Machine-learning estimates, not calculations

{"compound": "tetragonal FePd(101)/Heusler Co₂FeGa(100) junction", "method": "estimated r2SCAN+rVV10", "work of separation [J/m²]": 3.7}
{"compound": "P-6m2 TaN(11-20) on P63/mmc Zr(0001)", "method": "estimated r2SCAN+rVV10", "work of separation [J/m²]": 4.4}
{"compound": "P21/m TaSe3(001) on I4/mmm Bi2O2Te(103)", "method": "estimated r2SCAN+rVV10", "remark": "this method failed a lab check: work of separation", "work of separation [J/m²]": 0.5}
{"compound": "pyrite-type PdAs₂(110)/hexagonal Ti₅Si₃(10-10) junction", "method": "estimated r2SCAN+rVV10", "work of separation [J/m²]": 3.2}
{"compound": "Pnma IrGe(011) on Cmc21 Mg2PN3(100)", "method": "estimated r2SCAN+rVV10", "remark": "this method failed a lab check: work of separation", "work of separation [J/m²]": 1.6}
{"compound": "P63/mmc Tm(10-10) on Fm-3m Co2FeAl(110)", "method": "estimated r2SCAN+rVV10", "work of separation [J/m²]": 3.4}
{"compound": "orthorhombic Cr₃C₂(100)/L21 Co₂FeAl(110) junction", "method": "estimated r2SCAN+rVV10", "work of separation [J/m²]": 4.4}
{"compound": "orthorhombic Y₄C₅(110)/orthorhombic InOF(011) junction", "method": "estimated r2SCAN+rVV10", "remark": "this method failed a lab check: work of separation", "work of separation [J/m²]": 2.5}
{"compound": "P42/nmc HfO2(001) on Fm-3m Ar(100)", "method": "estimated r2SCAN+rVV10", "work of separation [J/m²]": 0.2}
{"compound": "P42/mnm CrO2(110) on R-3m RbHoS2(10-14)", "method": "estimated r2SCAN+rVV10", "remark": "this method failed a lab check: work of separation", "work of separation [J/m²]": 0.9}
{"compound": "orthorhombic Ir₂Si(001)/orthorhombic GeAsSe(001) junction", "method": "estimated r2SCAN+rVV10", "remark": "this method failed a lab check: work of separation", "work of separation [J/m²]": 1}
{"compound": "trigonal Ti₂O(01-11)/tetragonal FeF₂(101) junction", "method": "estimated r2SCAN+rVV10", "remark": "this method failed a lab check: work of separation", "work of separation [J/m²]": 2.2}
{"compound": "CsCl-type NdHg(100)/orthorhombic ZrPtGe(001) junction", "method": "estimated r2SCAN+rVV10", "work of separation [J/m²]": 3.3}
{"compound": "Ibam SiS2(010) on Pm-3m CsCl(100)", "method": "estimated r2SCAN+rVV10", "work of separation [J/m²]": 0.3}
{"compound": "Fm-3m Al(100) on Fd-3m MgIn2S4(100)", "method": "estimated r2SCAN+rVV10", "remark": "this method failed a lab check: work of separation", "work of separation [J/m²]": 1.1}
{"compound": "orthorhombic Pd₃S(001)/rock-salt ThP(100) junction", "method": "estimated r2SCAN+rVV10", "work of separation [J/m²]": 2.5}